Predictions of a model fitted to DFT for materials that may not exist (not simulated directly).

compound & symmetry & case & theory & remark & result \\
\hline
monoclinic Cs4Rb4Se & C2/m, No. 12 & - & ML-r²SCAN & - & formation energy -0.36 eV per atom \\
ScLuO3 in contact with SiGe & - & - & ML-r2SCAN with hybrid band edges & a learned potential made the glass; this method failed a lab check & conduction band offset of ScLuO3 with respect to SiGe 2.26 eV \\
Zn(0001) on NaF(001) (rock salt structure) & - & - & ML-r2SCAN+rVV10 with HSE06 band edges & - & electron Schottky barrier 3.72 eV \\
orthorhombic La2Ni3In5 & Cmc21, No. 36 & (010)-oriented surface & ML-r²SCAN & - & surface energy per unit area 1.01 J/m^2 \\